Estimates for ideal, clean interfaces

Formula	Theory	Remark	Separation work [J/m²]
Pt(100) [Fm-3m] deposited on TiO2(112) [I41/amd]	ML-predicted r2SCAN+rVV10	this method failed a lab check: work of separation	1.16
NiAl(110) [Pm-3m] deposited on LiB3O5(100) [Pna21]	ML-predicted r2SCAN+rVV10	this method failed a lab check: work of separation	0.9
B13C2(01-12) [R-3m] deposited on Zr3AlN(001) [Cmcm]	ML-predicted r2SCAN+rVV10	-	4.18
Pm-3m VTc(100) on Fd-3m La2Sn2O7(100)	ML-predicted r2SCAN+rVV10	this method failed a lab check: work of separation	3.1